crystal & symmetry & method & absorption of a small sphere in water (700 to 1350 nm) [μm²/μm³] \\
\hline
OIn₂Bi & No. 123 & ML-r2SCAN+rVV10 & 4.28 \\
Ag3Ge16Ir4Pt & P-42c & ML-r2SCAN & 4.53 \\
SrCaSn₂Ge₂Pd₄ & No. 156 & ML-r2SCAN & 6.00 \\
intermetallic LaMg₁₄Pt & No. 187 & ML-r2SCAN & 2.45 \\
Sc4AsP10 & R3m & ML-r2SCAN & 3.74 \\
intermetallic Hf₂ZrZn₆ & No. 191 & ML-r2SCAN & 6.73 \\
Sr2Sn2Bi & Cmmm & ML-r2SCAN+rVV10 & 7.73 \\
YSn₂Ge₂Ir₃ & No. 40 & ML-r2SCAN & 5.15 \\
yttrium germanide (YGe₂) & No. 186 & ML-r2SCAN & 4.20 \\
strontium palladium tin germanide (Sr₂Pd₄Sn₃Ge) & No. 115 & ML-r2SCAN & 4.14 \\
niobium zinc nitride (Nb₃ZnN) & No. 221 & ML-r2SCAN & 4.11 \\
Sc₂Ti₃Zn₂₇Ga₁₈Cu₁₅ & No. 139 & ML-r2SCAN & 3.15 \\
calcium platinum aluminum silicide (CaPtAl₂Si) & No. 107 & ML-r2SCAN & 6.81 \\
intermetallic Mg₂Sn₃Ga₂ & No. 2 & ML-r2SCAN & 2.11 \\
Mn3AlCu4Te16 & P4/mmm & ML-r2SCAN & 7.36 \\
intermetallic SrMgIr₂Zn & No. 119 & ML-r2SCAN & 4.55 \\